To the reader: each result here is what a machine-learned model estimates the named functional would give, not a calculation or measurement. Some random noise has been added.

Method: surrogate HSE06; property: cumulative binding energy; structure: a vacancy decorated with three C and one B on adjacent substitutional sites in diamond-cubic Ge (Fd-3m) (remark: all defects neutral); value: 0.4 eV.
For a layer of Mo(110) on a substrate of orthorhombic perovskite-type LaScO₃(001) with 1.4e15 B atoms per square centimetre sandwiched between them (remark: this method failed a lab check: a work of adhesion's change between two substrates), surrogate r²SCAN+rVV10 gives the work of separation as 2.0 J/m2.
According to surrogate HSE06, the neutral-interstitial binding energy for a single Ag interstitial bound to a vacancy whose nearest neighbours include two As in diamond cubic Si (Fd-3m) equals 3.91 eV.
For the Na_i defect at the CoSi/Si(110) interface (remark: an idealized interface), the segregation energy per dopant atom expected from surrogate r²SCAN is -1.99 eV.
The surrogate r²SCAN prediction for the film-substrate work of separation (including relaxation, with the impurity remaining on the surface where it is more stable) of matlockite-type LaOBr(001) coated with Cd(0001), with 11.6 Cl atoms per square nanometre at the boundary (remark: not checked against measurements) is 0.01 J/m2.
Density functional theory with surrogate r²SCAN+rVV10 puts the relaxed work of separation for the Cr(110)/A-type sesquioxide-type La₂O₃(0001) junction incorporating 12.2 atoms/nm² of O (remark: this method failed a lab check: a work of adhesion's change between two substrates) at 1.6 J/m2.
The surrogate r²SCAN number for the dopant segregation energy (positive if the dopant prefers the semiconductor interior to every interface site) of one S atom in place of a host Ge atom at the boundary between Ge(100) and a film of W (remark: an idealized interface) is -2.8 eV.
Surrogate HSE06 puts the pair binding energy (positive = bound) for neutral defects for the Cu–Re complex (Cu_{i}–Re_{B}) in cubic AsB at about 0.54 eV.
What does surrogate r²SCAN give for the segregation energy of a single Al atom replacing Ge at the boundary between Ge(110) and a film of La (fcc) (remark: an idealized interface)? -0.5 eV.
The Eb (neutral pair from neutral constituents, > 0 is attractive) for a complex of a vanadium substitutional and a S interstitial defect in silicon-I, according to surrogate HSE06, is 2.3 eV.
The entry for the Cl_i–P_O center in Cu2O (copper oxide) (Pn-3m, #224) records the surrogate HSE06 binding energy of the complex for neutral pair from neutral constituents (positive if bound) as 0.85 eV.
For the binding energy for neutral pair from neutral constituents (> 0 is attractive) for the As-Ni pair (As<sub>C</sub>–Ni<sub>i</sub>) in 4H-SiC (P6<sub>3</sub>mc), the surrogate HSE06 value is 0.5 eV.
The segregation energy (negative when the best interface site is more stable than a site inside the semiconductor) obtained with surrogate r²SCAN for Ga at a site normally held by Si where Cr₃Si meets SiGe(110) (remark: an idealized interface) is -0.4 eV.
According to surrogate HSE06, the binding energy of the complex (neutral defects, positive if bound) for the Mn–Nb complex (Mn_i–Nb_i) in zincblende Si0.5Ge0.5 (No. 216, an ordered alloy) equals 0.9 eV.
